ML estimates for real and hypothetical materials (not calculations).

compound  symmetry  functional  result
Sc3Rh4Ga2  C2/m  ML-r2SCAN  intraband plasma frequency 3.57 eV
Co₅Ni₂Nb₂  C2/m, monoclinic  ML-r2SCAN  intraband plasma frequency 2.69 eV
Ti₃Re₂₃Si₃  R3m, rhombohedral  ML-r2SCAN  intraband plasma frequency 2.20 eV
Ba₂La₃Sn₈Au₃  Pm, monoclinic  ML-r2SCAN  intraband plasma frequency 2.52 eV
TaCrMoAu  P3̄m1, trigonal  ML-r2SCAN  intraband plasma frequency 3.07 eV
SrAg₃  Pmmn, orthorhombic  ML-r2SCAN  intraband plasma frequency 5.07 eV
Nb8Al5In5Ag2  P4/mmm  ML-r2SCAN  intraband plasma frequency 3.10 eV
SrHf5O6  C2/m  ML-r2SCAN  intraband plasma frequency 2.53 eV
Zr₃TaIr₄  C2/m, monoclinic  ML-r2SCAN  intraband plasma frequency 4.04 eV
In2CoGa  F-43m  ML-r²SCAN, from the Fermi surface  ⟨ωp⟩ 3.85 eV
Ca₃Ag₂Al₉  Immm, orthorhombic  ML-r2SCAN  intraband plasma frequency 3.90 eV
CrRh₇  I4/mmm, tetragonal  ML-r2SCAN  intraband plasma frequency 6.68 eV
HfThC  C2/m, monoclinic  ML-r2SCAN  intraband plasma frequency 3.50 eV
Y₅Ir₂O₂  Cmce, orthorhombic  ML-r²SCAN+rVV10  intraband plasma frequency 2.03 eV
Rh₃Zr₂Zn  P4/mmm, tetragonal  ML-r2SCAN  intraband plasma frequency 4.33 eV
Ca2MgAu2  Ibam  ML-r2SCAN  intraband plasma frequency 3.94 eV
Ba₈MgIn₂  C2/m, monoclinic  ML-r2SCAN  intraband plasma frequency 1.30 eV
Nb₈ZnAu₂S₁₂  Fm3̄m, cubic  ML-r2SCAN  intraband plasma frequency 1.78 eV
La₆Zn₃Co₂Ge₄  Pmm2, orthorhombic  ML-r2SCAN  intraband plasma frequency 1.59 eV
Zr₅In₄Ga  P4/mmm, tetragonal  ML-r2SCAN  intraband plasma frequency 4.63 eV
TmPt₈  Immm, orthorhombic  ML-r2SCAN  intraband plasma frequency 5.00 eV
OsNi₂TeO₈  Cmmm, orthorhombic  ML-r2SCAN  intraband plasma frequency 0.83 eV
Cr2Sn  R-3m  ML-r2SCAN  intraband plasma frequency 2.58 eV
LaTaNi₂IrW₈  P6̄2m, hexagonal  ML-r2SCAN  intraband plasma frequency 3.08 eV
CrNi₂B₂  C2/c, monoclinic  ML-r2SCAN  intraband plasma frequency 2.52 eV
Ta8AsS  C2/m  ML-r2SCAN  intraband plasma frequency 2.89 eV
Rb₃NaMn₂Cl₉  P3̄m1, trigonal  ML-r²SCAN+U+rVV10  intraband plasma frequency 0.79 eV
Ru₂NbSi  P4/mmm, tetragonal  ML-r2SCAN  intraband plasma frequency 5.34 eV
VMnPd₆  P4/mmm, tetragonal  ML-r2SCAN  intraband plasma frequency 3.65 eV
U₂Ir₂₁B₆  Fm3̄m, cubic  ML-r2SCAN  intraband plasma frequency 3.30 eV
Hf₂MoNi  Fm3̄m, cubic  ML-r2SCAN  intraband plasma frequency 3.58 eV
Ni₂Be₂Si  P4̄c2, tetragonal  ML-r2SCAN  intraband plasma frequency 5.23 eV